Approximate values: calculated results with some random noise added.

The short answer is that the approximate HSE06 site energy when replacing a host atom in the second silicon atomic layer, with the main interface site taken as zero for Sn substituting for Ge or Si at the Si<sub>0.75</sub>Ge<sub>0.25</sub>/Si(001) heterointerface (areal density 1.69 × 10¹⁴ cm⁻²) (remark: the alloy is an ordered stand-in) is about 0.00 eV.
Property: relative energy when substituting for Ga in the first GaN atomic layer (main interface site = 0); system: In in place of Al or Ga at the interface of AlN on GaN(0001) (2.85×10¹⁴ per cm²); approximate r2SCAN value: about 0.12 eV.
Approximate r2SCAN | Al substituting for Ge or Si at the Si<sub>0.5</sub>Ge<sub>0.5</sub>/Si(001) heterointerface (areal density 1.69 × 10¹⁴ cm⁻²) (remark: the alloy is an ordered stand-in) | energy difference ΔE (Si site in the 2nd Si<sub>0.5</sub>Ge<sub>0.5</sub> atomic plane minus main interfacial site) | about 0.0 eV
The site energy when replacing a host atom in the second silicon atomic layer, with the main interface site taken as zero that approximate r2SCAN assigns to Sb substituting for Ge or Si at the Ge/Si(111) heterointerface (areal density 1.95 × 10¹⁴ cm⁻²) is 0.05 eV.
Within approximate r2SCAN, the site energy when replacing gallium in the interior of GaSb, with the main interface site taken as zero for Al replacing Ga at the interface between InAs and the GaSb(001) substrate (areal density 1.33 × 10¹⁴ cm⁻²) comes to 0.0 eV.
The energy with respect to the main interfacial site when replacing Si in the silicon interior obtained with approximate r2SCAN for the Si/Si<sub>0.75</sub>Ge<sub>0.25</sub>(001) heterostructure with B replacing an interfacial Ge or Si atom (areal density 1.66 × 10¹⁴ cm⁻²) (remark: the alloy is an ordered stand-in) is about 0.1 eV.
Approximate r2SCAN predicts the site energy when replacing silicon in the interior of Si<sub>0.25</sub>Ge<sub>0.75</sub>, with the main interface site taken as zero for Ge on (001)-oriented Si<sub>0.25</sub>Ge<sub>0.75</sub> with P occupying Ge or Si lattice sites at the interface (areal density 1.59 × 10¹⁴ cm⁻²) (remark: the alloy is an ordered stand-in) to be 0.1 eV.
